Surrogate-model predictions

alpha-quartz GeO2, P on Ge's site next to S on O's site
functional: surrogate HSE06
fixed-charge binding energy for P_Ge(+1) + S_O(+2) → P_Ge–S_O(+3): -1.42 eV

m-zirconium dioxide, complex formed by Y replacing Zr and a vanadium interstitial defect
functional: estimated HSE06 hybrid DFT
remark: shallow levels aren't counted
ε(+/0) − Ev: 3.42 eV

tetragonal SnO, 1NN complex of Ga at a site normally held by Sn with a single Re atom replacing Sn
functional: ML-predicted HSE06
remark: shallow levels aren't counted
ε(+2/+1) − E_V: 0.34 eV

θ-Al2O3, Te on interstitial sites [-2]
functional: surrogate HSE06
energy barrier for diffusion (excluding formation): 1.22 eV

Si2N2O in Cmc21, Cu substituting for Si paired with Te replacing an O atom
functional: ML-predicted HSE06
remark: shallow levels aren't counted
transition level above valence band (-2/-3): 4.52 eV

Si3N4 in P63/m, interstitial P atoms [0], β-phase
functional: ML-predicted r2SCAN
migration barrier: 0.56 eV

Ag in Fm-3m, vacancy-mediated chlorine diffusion, fcc, on Ag's site, paired with a vacancy of Ag
functional: ML-estimated r2SCAN
kinetic barrier to long-range diffusion: 0.49 eV

zinc-blende GaP, F on the P site next to substitutional O on the P sublattice
functional: surrogate HSE06
binding energy (positive if they attract) (F_P(0) + O_P(-1) → F_P–O_P(-1)): 0.86 eV

hafnon, HfSiO4, 1NN complex of the F-on-O substitution with Se at a site normally held by O
functional: ML-estimated HSE06
remark: shallow levels aren't counted
ε(+2/+1) referenced to the valence band edge: 1.23 eV

Hf0.5Zr0.5O2 in hafnia's polar orthorhombic form, with Hf and Zr in alternate (001) planes, Li_Zr-Se_O complex
functional: ML-HSE06
binding energy of the neutral pair: 3.83 eV

diamond cubic Si in Fd-3m, single Zn atom replacing Si in the first coordination shell of an interstitial Na atom
functional: ML-HSE06
remark: shallow levels aren't counted
0/-1 level below the conduction band minimum: 0.88 eV

monoclinic HfO2, La on Hf's site next to P on Hf's site
functional: surrogate HSE06
remark: shallow levels aren't counted
(0/-2) level measured from the valence band maximum: 4.34 eV

4H-SiC, substitutional S on the C site immediately neighbouring one S atom in place of a host C atom
functional: ML-predicted HSE06
binding energy for S_C(0) + S_C(+1) → S_C–S_C(+1): 0.33 eV

wurtzite GaN, Mn_Ga substitutional defect and an interstitial Co atom side by side
functional: ML-predicted HSE06
remark: shallow levels aren't counted
(+2/+1) level measured from the valence band maximum: 0.98 eV

dicopper oxide (Cu2O) in Pn-3m, interstitial vanadium atom complexed with a zinc substitutional on copper
functional: ML-HSE06 hybrid DFT
remark: shallow levels aren't counted
charge-state transition level (+2/+3) referenced to the VBM: 0.19 eV

TaN, Ti_N–V_N pair, WC-type
functional: ML-predicted r2SCAN
migration energy: 4.69 eV

zinc-blende CdTe, I_Te substitutional defect and Co at an interstitial site on neighbouring sites
functional: ML-estimated HSE06
remark: shallow levels aren't counted
transition level above valence band (+2/0): 1.43 eV

germanium, substitutional P on the Ge site in the first coordination shell of an extra Na atom between lattice sites
functional: ML-predicted HSE06
pair binding energy for a Fermi level at the valence band's top: -0.36 eV

SiGe, ordered as zinc blende (the real alloy is random), Au_Si-V_Si complex
functional: ML-estimated HSE06
Fermi-level-dependent binding energy at mid-gap: 0.65 eV

hexagonal La2O3 in P-3m1, P on La's site next to Si on O's site
functional: ML-predicted HSE06
remark: shallow levels aren't counted
energy of the 0/-2 transition below the conduction band bottom: 1.2 eV

MoS2, +3 state of the interstitial I atom, bulk 2H
functional: ML-predicted HSE06
long-range migration barrier: 1.28 eV

bixbyite In2O3 in Ia-3, Cl_i-Cu_i complex
functional: ML-estimated HSE06
remark: shallow levels aren't counted
ε(+2/0) above the valence band maximum: 2.57 eV

zircon, ZrSiO4, Nb_Si-W_Si pair
functional: ML-HSE06
remark: shallow levels aren't counted
0/-1 level relative to the VBM: 5.35 eV

diamond, In on C's site next to N on C's site
functional: estimated HSE06
binding energy (positive if they attract) (Fermi level at mid-gap): 3.36 eV